Calculated results with some random noise added

[approximate HSE06] alpha-Al2O3, complex of a C atom occupying an Al site and Mg on the Al site: binding energy (positive if they attract) (between neutral defects) = 5.27 eV
[approximate HSE06] wurtzite GaN (P63mc), Si in place of one Ga atom next to a Si_Ga substitution: binding energy of the +2 complex = -0.6 eV
[approximate HSE06] monoclinic HfO2, Ta occupying one Hf site adjacent to Lu at a site normally held by Hf: binding energy of the complex formed via Lu_Hf(-1) + Ta_Hf(+1) → Lu_Hf–Ta_Hf(0) = 0.39 eV
[approximate HSE06] monoclinic ZrO2, Mg on Zr's site next to Sc on Zr's site (remark: the host may rearrange around Mg_Zr–Sc_Zr(0)): location of ε(0/-1) above the valence band edge = 1.12 eV
[approximate r2SCAN] SiC (P63mc), vacancy-mediated As diffusion, 4H, on Si's site, paired with a vacancy of Si, charge +1 (remark: The program warned of excitonic_instability at the lowest form or on the highest hop, so an electronic state may not be the lowest; At the highest saddle the closed shell isn't the lowest electronic state; If the spin changes on the way, to 2 unpaired electrons, the barrier in r2SCAN could be as low as 5.51 eV): rate-limiting migration barrier (at least along [1 2 0]) = 6.73 eV
[approximate HSE06] Hf0.5Zr0.5O2 in hafnia's polar orthorhombic form, with Hf and Zr in alternate (001) planes, substitutional Mg on the Hf sublattice next to an extra, interstitial H atom: binding energy (positive if they attract) (Mg_Hf(-2) + H_i(-1) → Mg_Hf–H_i(-3)) = -0.39 eV